Predictions of a model fitted to DFT for known or invented materials:

Formula	Space group	Theory	Result
Hf7Ni5Ge10	C2/m	ML-DFT (r2SCAN)	electrical resistivity at 300 K 72 micro-ohm cm
tetragonal ordered Hg$_{0.2}$Zn$_{0.8}$Se	I$\bar{4}$m2	ML-DFT (r2SCAN)	electronic contribution to the dielectric constant from r2SCAN 7.29